Estimates for ideal, clean interfaces

- Ni3Sn4 (20-1) [C2/m]/KSmS2 (0001) [R-3m] interface: ML-predicted r2SCAN+rVV10 (remark: this method failed a lab check: work of separation) work of separation (WoS) 0.48 J/m2
- LaNi2 (100) [Fd-3m]/Ti2AlN (0001) [P63/mmc] interface: ML-predicted r2SCAN+rVV10 work of separation (WoS) 3.72 J/m2
- Fm-3m RbF(100) on R-3m SrCN2(11-20): ML-predicted r2SCAN+rVV10 work of separation (WoS) 0.47 J/m2
- CoSi2 (111) [Fm-3m]/Nd2O3 (0001) [P-3m1] interface: ML-predicted r2SCAN+rVV10 (remark: this method failed a lab check: work of separation) work of separation (WoS) 1.76 J/m2
- Fm-3m Ca(100) on Pm-3m FeNi3(100): ML-predicted r2SCAN+rVV10 work of separation (WoS) 2.48 J/m2
- Im-3m W(110) on Cmcm ScSi(111): ML-predicted r2SCAN+rVV10 work of separation (WoS) 4.36 J/m2
- P213 CoSi(110) on Fm-3m SrCl2(110): ML-predicted r2SCAN+rVV10 (remark: this method failed a lab check: work of separation) work of separation (WoS) 0.37 J/m2
- NiAs (10-11) [P63/mmc]/SrBr2 (100) [P4/n] interface: ML-predicted r2SCAN+rVV10 (remark: this method failed a lab check: work of separation) work of separation (WoS) 0.77 J/m2
- NiAl (110) [Pm-3m]/SrTl (110) [Pm-3m] interface: ML-predicted r2SCAN+rVV10 work of separation (WoS) 1.85 J/m2
- GaF3 (0001) [R-3c]/SnO2 (100) [P42/mnm] interface: ML-predicted r2SCAN+rVV10 work of separation (WoS) 1.2 J/m2
- ZnTe (110) [F-43m]/ZnO (10-10) [P63mc] interface: ML-predicted r2SCAN+rVV10 work of separation (WoS) 0.54 J/m2
- Nb3Au (110) [Pm-3n]/CdS (110) [F-43m] interface: ML-predicted r2SCAN+rVV10 (remark: this method failed a lab check: work of separation) work of separation (WoS) 2.56 J/m2
- P42/mnm TaO2(101) on Pnma Cr3C(010): ML-predicted r2SCAN+rVV10 work of separation (WoS) 3.2 J/m2
- AuZn (110) [Pm-3m]/CsO (011) [Immm] interface: ML-predicted r2SCAN+rVV10 (remark: this method failed a lab check: work of separation) work of separation (WoS) 0.51 J/m2
- YPt2 (100) [Fd-3m]/MgAg (100) [Pm-3m] interface: ML-predicted r2SCAN+rVV10 work of separation (WoS) 2.68 J/m2
- ZrGe2 (010) [Cmcm]/SiC (100) [F-43m] interface: ML-predicted r2SCAN+rVV10 (remark: this method failed a lab check: work of separation) work of separation (WoS) 4.07 J/m2